Approximate values from a learned model for materials that may not exist (not simulated directly)

| Formula | Space group | System | Method | Result |
|---|---|---|---|---|
| orthorhombic Sr4PoSeS2 | Imm2 | temperature: 300 | ML-r2SCAN | isotopically pure average lattice thermal conductivity at room temperature (r2SCAN, BTE) 3.13 W/(m·K) |
| hexagonal CsBaP | P63/mmc | temperature: 300 K | ML-r2SCAN | κ_L (isotopically pure) 1.06 W/(m·K) |